Estimates, from a fitted model

For each compound: ML-estimated lattice parameter a [Å]; ML-estimated volume per atom [Å³]
tetragonal Cl<sub>6</sub>Rh<sub>2</sub>S<sub>9</sub> (space group I4<sub>1</sub>/a, no. 88): 11.73 24.5
tetragonal CsSe<sub>2</sub>Zn<sub>2</sub> (space group I4/mmm, no. 139): 5.886 27.6
tetragonal GdAg2Ge2 (space group I4/mmm, No. 139): 4.221 19.58
trigonal Hf<sub>0.04</sub>Zr<sub>0.96</sub>Se<sub>2</sub> (space group P-3m1, no. 164): 3.757 25.1
cubic ILi<sub>3</sub>O (space group Im-3m, no. 229): 4.567 15.43
tetragonal Ag<sub>2</sub>SrTe<sub>2</sub> (space group I4/mmm, no. 139): 4.751 28.3
tetragonal PS<sub>4</sub>V (space group I4<sub>1</sub>/a, no. 88): 6.65 21.3
hexagonal Ag<sub>2</sub>Cr (space group P6/mmm, no. 191): 3.887 16.68
rhombohedral LiAl<sub>0.2</sub>Co<sub>0.485</sub>Cu<sub>0.015</sub>Ni<sub>0.3</sub>O<sub>2</sub> (space group R-3m, no. 166): 3.007 8.28
rhombohedral LaNb<sub>6</sub>Sn<sub>5</sub> (space group R-3m, no. 166): 6.265 21.2
La2MgS4 (space group Fd-3m): 10.57 24.4
hexagonal AgAlLu (space group P-62m, no. 189): 7.30 20.2
cubic Sr<sub>0.297</sub>Zn<sub>1.01</sub>Co<sub>2.673</sub>O<sub>0.07</sub>F<sub>0.95</sub> (space group Pm-3m, no. 221): 5.368 12.51
LuNiAs (space group F-43m): 5.838 17.33
CNd3Sn (space group Pm-3m): 4.925 25.8
hexagonal Ti<sub>0.59</sub>Ta<sub>0.41</sub> (space group P6/mmm, no. 191): 5.135 17.68